Machine-learning estimates, not calculations

| compound | space group | system | theory | remark | result |
|---|---|---|---|---|---|
| zinc blende SiGe | F-43m | (Nb_Si–Sb_Si) defect complex, ordered mixed crystal | ML-estimated DFT-HSE06 | - | E_b for (Nb_Si–Sb_Si)× formed from Nb_Si′ + Sb_Si• (> 0 is attractive) 0.32 eV |
| m-hafnium(IV) oxide | - | (F_O–Na_Hf) defect complex | estimated DFT-HSE06 | shallow levels aren't counted | E(0/2-) - E_VBM 1.43 eV |
| hexagonal lanthanum sesquioxide | P-3m1 | (Mg_La–N_O) defect complex | surrogate DFT-HSE06 | shallow levels aren't counted | E(6+/4+) - E_VBM 0.77 eV |
| wurtzite BeO | P63mc | vacancy of O next to interstitial Na | ML-predicted DFT-HSE06 | - | E_b for E_F at the CBM (> 0 is attractive) 2.71 eV |
| 2H-WS2 | P63/mmc | B on W's site next to a vacancy of S | ML-DFT-HSE06 | - | E_b for (B_W–Vac_S)′′ formed from B_W′′ + Vac_S× (> 0 is attractive) 0.7 eV |
| gallium mononitride | - | Li in an interstitial position adjacent to vanadium in an interstitial position | ML-DFT-HSE06 | - | E_b for E_F at the VBM (> 0 is attractive) -1.06 eV |
| anatase titanium(IV) oxide | - | (Zn_Ti–Vac_Ti) defect complex | ML-predicted DFT-HSE06 | shallow levels aren't counted | E(0/2-) - E_VBM 1.41 eV |
| zinc telluride | - | Gaᵢ migration, charge state +3 | ML-estimated DFT-r2SCAN | - | migration barrier 1 eV |
| rhombohedral perovskite lanthanum aluminium oxide | - | (F_O–Re_Al) defect complex | surrogate DFT-HSE06 | - | E_b for neutral pair from neutral constituents (> 0 is attractive) 1.05 eV |
| zinc-blende ZnS | - | C on S's site next to K on Zn's site | ML-predicted DFT-HSE06 | - | E_b for (C_S–K_Zn)••• formed from C_S•• + K_Zn• (> 0 is attractive) 2.01 eV |
| 4H-SiC | - | Mn on C's site next to interstitial O | surrogate DFT-HSE06 | shallow levels aren't counted | E(+/0) - E_VBM 1.73 eV |
| alpha-quartz SiO2 | P3221 | Te on O's site next to interstitial Be | surrogate DFT-HSE06 | shallow levels aren't counted | E(+/0) - E_VBM 5.06 eV |
| theta-aluminum(III) oxide | - | (La_Al–Si_Al) defect complex | ML-predicted DFT-HSE06 | - | E_b for (La_Al–Si_Al)′ formed from La_Al× + Si_Al′ (> 0 is attractive) 0.6 eV |
| 2H-moly disulfide | P6₃/mmc | (Ag_Mo–W_Mo) defect complex | ML-estimated DFT-HSE06 | - | E_b for (Ag_Mo–W_Mo)′ formed from Ag_Mo′ + W_Mo× (> 0 is attractive) -0.03 eV |
| β-trisilicon tetranitride | - | Gaᵢ migration, charge state +3 | surrogate DFT-r2SCAN | - | migration barrier 0.11 eV |
| rhombohedral lithium metatantalate | - | vacancy-mediated As diffusion on the O sublattice, charge state +1 | ML-DFT-r2SCAN | - | migration barrier 2.56 eV |
| aluminium nitride | - | (Be_Al–Mo_Al) defect complex | ML-DFT-HSE06 | - | E_b for (Be_Al–Mo_Al)× formed from Be_Al′ + Mo_Al• (> 0 is attractive) 0.68 eV |
| zinc-blende ZnSe | F-43m | Sc on Zn's site next to a vacancy of Se | estimated DFT-HSE06 | - | E_b for E_F at the VBM (> 0 is attractive) -0.79 eV |
| MgO | Fm-3m | C on Mg's site next to P on Mg's site | estimated DFT-HSE06 | shallow levels aren't counted | E(+/0) - E_VBM 4.67 eV |
| monoclinic zirconium(IV) oxide | P2₁/c | (Y_Zr–Nᵢ) defect complex | estimated DFT-HSE06 | shallow levels aren't counted | E(2+/+) - E_VBM 1.21 eV |
| h-boron nitride | P6₃/mmc | (B_N–Sr_B) defect complex | estimated DFT-HSE06 | shallow levels aren't counted | E_CBM - E(2+/+) 4.55 eV |
| cubic diindium trioxide | - | (Ca_In–La_In) defect complex | estimated DFT-HSE06 | - | E_b for (Ca_In–La_In)′ formed from Ca_In′ + La_In× (> 0 is attractive) 0.04 eV |
| gallium monoarsenide | - | (Ti_Ga–Niᵢ) defect complex | estimated DFT-HSE06 | shallow levels aren't counted | E(+/0) - E_VBM 0.62 eV |
| CuAu-I ordered InGaAs2 | P-4m2 | Ni on Ga's site next to Si on As's site, an ordered alloy | surrogate DFT-HSE06 | shallow levels aren't counted | acceptor ionization energy (0/-) 0.13 eV |
| hafnium zirconate | Pc | (As_Zr–La_Zr) defect complex, ordered mixed crystal | estimated DFT-HSE06 | - | E_b for (As_Zr–La_Zr)′′′′ formed from As_Zr′′′ + La_Zr′ (> 0 is attractive) -0.02 eV |
| elemental silicon | - | (Pd_Si–Niᵢ) defect complex | ML-DFT-HSE06 | shallow levels aren't counted | acceptor ionization energy (0/-) 0.83 eV |
| germanium | - | Li in an interstitial position adjacent to vanadium in an interstitial position | estimated DFT-HSE06 | - | E_b for neutral pair from neutral constituents (> 0 is attractive) 0.51 eV |
| indium gallium zinc oxide | P2/m | (Sc_Zn–Liᵢ) defect complex, ordered mixed crystal | ML-estimated DFT-HSE06 | - | E_b for (Sc_Zn–Liᵢ)•• formed from Sc_Zn• + Liᵢ• (> 0 is attractive) -0.31 eV |
| wurtzite ZnO | P63mc | Fe on Zn's site next to N on O's site | ML-predicted DFT-HSE06 | - | E_b for E_F at the VBM (> 0 is attractive) -0.69 eV |
| garnet Y₃Al₅O₁₂ | - | Taᵢ migration, charge state +1 | surrogate DFT-r2SCAN | - | migration barrier 1.18 eV |
| α-quartz GeO2 | P3121 | Ag on Ge's site next to interstitial F | ML-DFT-HSE06 | shallow levels aren't counted | E(2+/+) - E_VBM 0.1 eV |
| C | Fd-3m | P on C's site next to Sc on C's site | ML-DFT-HSE06 | - | E_b for (P_C–Sc_C)•• formed from P_C• + Sc_C• (> 0 is attractive) -0.35 eV |